Surrogate-model predictions

ML-predicted r2SCAN+rVV10 predicts that I-42d CdSnAs2(110) on Pnma LaLuO3(001) has a work of separation of 1.22 J m⁻².
ML-predicted r2SCAN+rVV10 predicts that orthorhombic Co₂Si(101)/tetragonal Pt₂Si(112) has a work of separation of 3.52 J m⁻².
ML-predicted r2SCAN+rVV10 gives cubic Pd(111)/cubic Ag₂O(100) (remark: this method failed a lab check: work of separation) a work of separation of 2.45 J m⁻².
ML-predicted r2SCAN+rVV10 predicts that tetragonal Mo₂B(101)/orthorhombic Nb₂B₃(010) has a work of separation of 4.66 J m⁻².
ML-predicted r2SCAN+rVV10 predicts that tetragonal PbTiO₃(100)/orthorhombic Cu₂CdGeS₄(010) has a work of separation of 0.53 J m⁻².
ML-predicted r2SCAN+rVV10 predicts that cubic Ra(110)/rhombohedral LaAlO₃(10-14) (remark: this method failed a lab check: work of separation) has a work of separation of 0.89 J m⁻².
ML-predicted r2SCAN+rVV10 predicts that hexagonal NbAu₂(10-11)/monoclinic Pt₅Se₄(001) has a work of separation of 2.01 J m⁻².
ML-predicted r2SCAN+rVV10 gives R-3c RhF3(01-12) on P63/mmc WS2(0001) a work of separation of 0.37 J m⁻².